Surrogate-model predictions

Calculations on Fm-3m LaMg3(110) on Pbcn MgTe2O5(001) with surrogate r2SCAN+rVV10 (remark: this method failed a lab check: work of separation) yield a W_sep of 3.63 J/m².
With surrogate r2SCAN+rVV10, we obtain for a HfMo2 (111)/Li (110) stack a W_sep of 2.5 J/m².
With surrogate r2SCAN+rVV10, we obtain for a body-centered cubic W (110)/ZrW2 (111) stack a W_sep of 6.36 J/m².
Calculations on a Hf2Si (101)/HfS2 (0001) stack with surrogate r2SCAN+rVV10 (remark: this method failed a lab check: work of separation) yield a W_sep of 1.26 J/m².
With surrogate r2SCAN+rVV10, we obtain for a Cu3Au (100)/Cs2S (100) stack (remark: this method failed a lab check: work of separation) a W_sep of 0.53 J/m².
Calculations on an Al (110)/Nb2GaC (0001) stack with surrogate r2SCAN+rVV10 yield a W_sep of 3.85 J/m².
Calculations on the NiAl (110)/SrHfO3 (001) interface with surrogate r2SCAN+rVV10 (remark: this method failed a lab check: a work of adhesion's change between two substrates) yield a W_sep of 1.45 J/m².
Calculations on the Ru (0001)/rutile-structured SiO2 (100) interface with surrogate r2SCAN+rVV10 (remark: this method failed a lab check: a work of adhesion's change between two substrates) yield a W_sep of 0.48 J/m².
With surrogate r2SCAN+rVV10, we obtain for Fd-3m LaPt2(111) on Ibam Ba2ZnAs2(010) (remark: this method failed a lab check: work of separation) a W_sep of 1.32 J/m².
With surrogate r2SCAN+rVV10, we obtain for Fm-3m HoTe(100) on P63/mmc Ru2B3(10-11) a W_sep of 2.29 J/m².
With surrogate r2SCAN+rVV10, we obtain for a RuAl (110)/NdMg2 (100) stack a W_sep of 3 J/m².
Calculations on Fm-3m Yb(110) on P63/mcm Ti5Si3(10-11) with surrogate r2SCAN+rVV10 yield a W_sep of 2.05 J/m².
Calculations on P-4m2 InGaP2(001) [zincblende (100)] on P21/m Bi2In4S9(100) with surrogate r2SCAN+rVV10 yield a W_sep of 0.51 J/m².
With surrogate r2SCAN+rVV10, we obtain for the Mg (0001)/PdCoO2 (01−12) interface (remark: this method has passed no lab check, and failed one on pairs that react) a W_sep of 2.42 J/m².
Calculations on Pnma Ni3B(011) on Pa-3 MgTe2(100) with surrogate r2SCAN+rVV10 (remark: this method failed a lab check: work of separation) yield a W_sep of 1.89 J/m².
Calculations on a body-centered cubic W (110)/Y2C (10-14) stack with surrogate r2SCAN+rVV10 yield a W_sep of 2.93 J/m².